Estimates for ideal, clean interfaces

## film of WSi2(001) (I4/mmm) on RhTe(10-10) (P63/mmc)
surrogate r²SCAN+rVV10 results
work of separation: 1.81 J m⁻²

## film of Ir(100) (Fm-3m) on AlF3(01-12) (R-3c)
surrogate r²SCAN+rVV10 results
remark: this method failed a lab check: work of separation
work of separation: 0.42 J m⁻²

## HfSi2(111) (C49 structure) covered by CoAl(110)
surrogate r²SCAN+rVV10 results
remark: this method has passed no lab check, and failed one on pairs that react
work of separation: 3.18 J m⁻²

## P4/mmm TiAl(110) on P42/mnm IrO2(110)
surrogate r²SCAN+rVV10 results
work of separation: 4.63 J m⁻²

## film of LuIr2(110) (Fd-3m) on ZrSi2(010) (Cmcm)
surrogate r²SCAN+rVV10 results
work of separation: 4.9 J m⁻²

## film of GdAlO3(100) (Pnma) on InAs(110) (F-43m)
surrogate r²SCAN+rVV10 results
work of separation: 0.5 J m⁻²

## film of PaAs(100) (Fm-3m) on Ge(111) (Fd-3m)
surrogate r²SCAN+rVV10 results
remark: this method failed a lab check: work of separation
work of separation: 1.58 J m⁻²

## film of Ge(110) (Fd-3m) on TiCoSb(100) (F-43m)
surrogate r²SCAN+rVV10 results
work of separation: 2.13 J m⁻²

## film of BaMoO3(110) (Pm-3m) on NaTmS2(10-14) (R-3m)
surrogate r²SCAN+rVV10 results
remark: this method failed a lab check: work of separation
work of separation: 0.9 J m⁻²

## Fm-3m Rb2S(110) on F-43m CuBr(100)
surrogate r²SCAN+rVV10 results
work of separation: 0.67 J m⁻²

## film of YCuS2(001) (Pnma) on ThO2(111) (Fm-3m)
surrogate r²SCAN+rVV10 results
work of separation: 0.64 J m⁻²

## Cmc21 WP2(010) on R-3m KBiS2(11-20)
surrogate r²SCAN+rVV10 results
remark: this method failed a lab check: work of separation
work of separation: 0.5 J m⁻²

## film of Hf2Ge(211) (I4/mcm) on Dy(10-11) (P63/mmc)
surrogate r²SCAN+rVV10 results
work of separation: 2.61 J m⁻²

## R-3m RbYS2(0001) on R-3m KNdTe2(0001)
surrogate r²SCAN+rVV10 results
work of separation: 0.74 J m⁻²

## I4/mcm Mo5Si3(100) on P42/mnm ZnF2(100)
surrogate r²SCAN+rVV10 results
remark: this method failed a lab check: work of separation
work of separation: 1.11 J m⁻²

## film of CdS(111)A (F-43m) on InP(111)A (F-43m)
surrogate r²SCAN+rVV10 results
work of separation: 1.02 J m⁻²

## film of Na2Te(111) (Fm-3m) on ErNiSb(110) (F-43m)
surrogate r²SCAN+rVV10 results
work of separation: 0.57 J m⁻²

## Pm-3m ScRh3(110) on Pnma SrTa2O6(100)
surrogate r²SCAN+rVV10 results
remark: this method failed a lab check: work of separation
work of separation: 1.81 J m⁻²

## Pm-3m TbMg(110) on P42/mnm IrO2(101)
surrogate r²SCAN+rVV10 results
work of separation: 5.32 J m⁻²

## P63/mmc Ta3AlC2(0001) on C2/m NbTe2(20-1)
surrogate r²SCAN+rVV10 results
work of separation: 1.94 J m⁻²

## film of TiTe2(0001) (P-3m1) on SrTl(111) (Pm-3m)
surrogate r²SCAN+rVV10 results
work of separation: 1.03 J m⁻²

## film of MnPd(001) (P4/mmm) on PtAl(110) (P213)
surrogate r²SCAN+rVV10 results
work of separation: 3.4 J m⁻²

## film of SnF3(110) (Fm-3m) on ZnGa2O4(110) (Fd-3m)
surrogate r²SCAN+rVV10 results
work of separation: 1.14 J m⁻²

## film of Cr(100) (Im-3m) on Ti5Si3(10-10) (P63/mcm)
surrogate r²SCAN+rVV10 results
work of separation: 3.54 J m⁻²

## P63/mmc SrAgP(10-10) on Pnma BaCl2(001)
surrogate r²SCAN+rVV10 results
work of separation: 0.52 J m⁻²

## VSi2(0001) (C40 structure) covered by Pb(111)
surrogate r²SCAN+rVV10 results
remark: this method has passed no lab check, and failed one on pairs that react
work of separation: 1.42 J m⁻²

## film of Bi2O2Te(103) (I4/mmm) on Bi2O2Se(103) (I4/mmm)
surrogate r²SCAN+rVV10 results
work of separation: 1.28 J m⁻²

## film of Pd3Sn(110) (Pm-3m) on TiAl(101) (P4/mmm)
surrogate r²SCAN+rVV10 results
work of separation: 3.7 J m⁻²

## film of Cu3Sn(100) (Pmmn) on ThN(100) (Fm-3m)
surrogate r²SCAN+rVV10 results
work of separation: 1.97 J m⁻²

## film of WC(10-11) (P-6m2) on MoC(11-20) (P-6m2)
surrogate r²SCAN+rVV10 results
work of separation: 5.05 J m⁻²

## film of Si3Ge(110) (P-4m2) [diamond structure (100)] on CaI2(0001) (P-3m1)
surrogate r²SCAN+rVV10 results
work of separation: 0.23 J m⁻²

## film of PtCoO2(11-20) (R-3m) on RbO(013) (Immm)
surrogate r²SCAN+rVV10 results
remark: this method failed a lab check: work of separation
work of separation: 0.42 J m⁻²